Surrogate-model predictions

Crystal; Symmetry; Case; Method; Remark; Result
wurtzite ZnO; -; B on Zn's site next to Si on Zn's site; ML-HSE06; -; charge-neutral pair binding energy -0.72 eV
wurtzite GaN; -; substitutional magnesium on the gallium sublattice paired with molybdenum substituting for gallium; ML-HSE06; -; binding energy of the 0 complex 0.56 eV
wurtzite AlN; -; 0 state of C_i; ML-predicted r2SCAN; -; migration barrier 1.79 eV
In2O3; Ia-3; interstitial Cr diffusion, bixbyite, charge +2; surrogate r2SCAN; -; activation energy for migration 1.16 eV
hexagonal GeO2; -; substitutional Cd on the Ge sublattice paired with Hf on the Ge site; surrogate HSE06; -; binding energy (positive if they attract) (Cd_Ge(0) + Hf_Ge(0) → Cd_Ge–Hf_Ge(0)) 0.59 eV
B1 MgO; -; K substituting for Mg paired with a Sr_Mg substitution; surrogate HSE06; -; binding energy (attraction positive) for K_Mg(+1) + Sr_Mg(0) → K_Mg–Sr_Mg(+1) 0.24 eV
zinc-blende SiGe; F-43m; K_Ge-H_i complex, an ordered alloy; ML-predicted HSE06; shallow levels aren't counted; 0/-1 level relative to the VBM 0.62 eV
BN; F-43m; Na on B's site next to Y on B's site; estimated HSE06; shallow levels aren't counted; +1/0 charge-state transition energy above the VBM 0.46 eV
AlAs; F-43m; substitutional Si on the As sublattice diffusing with a As vacancy [+2], zinc-blende; ML-predicted r2SCAN; -; activation energy for migration 2.23 eV
monoclinic HfO2; -; Na_Hf-V_Hf pair; ML-estimated HSE06; -; defect-pair binding energy for Na_Hf(-1) + v_Hf(0) → Na_Hf–v_Hf(-1) 1.46 eV
4H-SiC; P63mc; nearest-neighbour pair of Pt substituting for C and K occupying one C site; ML-estimated HSE06; shallow levels aren't counted; ε(+2/+1) above the valence band maximum 0.86 eV
monoclinic ZrO2; -; nearest-neighbor pair of a Sn_Zr substitution and indium substituting for zirconium; ML-HSE06; shallow levels aren't counted; +1/0 thermodynamic level below the CBM 4.76 eV